These calculated values have been blurred a little, so none is exact

We ran approximate HSE06 on Ti substituting for Si adjacent to an interstitial C atom in 4H-SiC and found that its neutral binding energy is 1.45 eV.
We ran approximate HSE06 on substitutional Lu on the Hf sublattice paired with Nb replacing a Hf atom in monoclinic HfO2 [P21/c] and found that its Fermi-level-dependent binding energy at the host's own trapped hole's level is 0.12 eV.